Estimates for ideal, clean interfaces

formula; functional; remark; result
P4/mmm MnIr(112) on Pm-3m SrTl(100); estimated r²SCAN+rVV10; -; work of interfacial separation 2.68 J/m²
Ta2Ni (110)/BeO (11-20); estimated r²SCAN+rVV10; this method failed a lab check: work of separation; work of interfacial separation 1.62 J/m²
Cmcm TaB(010) on Fm-3m NiSi2(111); estimated r²SCAN+rVV10; -; work of interfacial separation 4.41 J/m²
ZrN (100)/FeNi3 (100); estimated r²SCAN+rVV10; -; work of interfacial separation 3.09 J/m²
film of Pd (111) on antifluorite-structured Na2O (111); estimated r²SCAN+rVV10; this method failed a lab check: a work of adhesion's change between two substrates; work of separation (WoS) 0.75 J/m²
hexagonal CdSe (10-10)/NaI (100); estimated r²SCAN+rVV10; -; work of interfacial separation 0.27 J/m²
TaN (10-10) [P-6m2]/IrO2 (110); estimated r²SCAN+rVV10; -; work of interfacial separation 1.79 J/m²
TaAs (101)/MgPd (110); estimated r²SCAN+rVV10; -; work of interfacial separation 2.32 J/m²
Ag (100)/YB6 (111); estimated r²SCAN+rVV10; -; work of interfacial separation 1.48 J/m²
Ru2Si (010)/Ba2ZnBi2 (010); estimated r²SCAN+rVV10; this method failed a lab check: work of separation; work of interfacial separation 1.55 J/m²
HoNiSb (110)/LaYO3 (001); estimated r²SCAN+rVV10; -; work of interfacial separation 1.98 J/m²
AuSn4 (001)/Mo (110); estimated r²SCAN+rVV10; -; work of interfacial separation 2.76 J/m²
Ba3Nb2O8 (01-12)/cubic CdS (110); estimated r²SCAN+rVV10; -; work of interfacial separation 0.94 J/m²
P-421c Pd4S(001) on Ibam V6Si5(010); estimated r²SCAN+rVV10; -; work of interfacial separation 4.59 J/m²
Ti3InN (100)/BaS (100); estimated r²SCAN+rVV10; this method failed a lab check: work of separation; work of interfacial separation 0.87 J/m²
BeS (110)/Si (110); estimated r²SCAN+rVV10; -; work of interfacial separation 0.93 J/m²
Ti2AlC (0001)/Hf2Si (211); estimated r²SCAN+rVV10; -; work of interfacial separation 4.13 J/m²
YGe (010)/rhombohedral Al2O3 (01-12); estimated r²SCAN+rVV10; this method failed a lab check: work of separation; work of interfacial separation 1.11 J/m²
Fd-3m ScNi2(110) on I41md TaP(001); estimated r²SCAN+rVV10; -; work of interfacial separation 5.06 J/m²
Cs (110)/Zr3AlN (021); estimated r²SCAN+rVV10; -; work of interfacial separation 0.83 J/m²
Cu(001) on VSi2(11−21) (C40 structure); estimated r²SCAN+rVV10; this method has passed no lab check, and failed one on pairs that react; work of separation (WoS) 3.09 J/m²
Pb3O4 (100)/NaTlO2 (10-14); estimated r²SCAN+rVV10; -; work of interfacial separation 0.67 J/m²
Pnma Ru2Si(001) on P6/mmm VB2(10-12); estimated r²SCAN+rVV10; -; work of interfacial separation 4.6 J/m²
Na (110)/Si2CN4 (100); estimated r²SCAN+rVV10; this method failed a lab check: work of separation; work of interfacial separation 1.13 J/m²